Na2KCoF6 [Fm-3m, cubic] was studied in ML-hybrid DFT (HSE06), where its index of refraction equals 1.409.
RbGaPo2 [P-1, triclinic] was studied in ML-DFT (r2SCAN), where its index of refraction equals 2.69.